Machine-learning estimates, not calculations

At the ML-estimated HSE06 level, the 1NN complex of substitutional Au on the Si site with Al occupying one Si site in 3C-SiC shows a binding energy in the neutral charge state of 0.43 eV.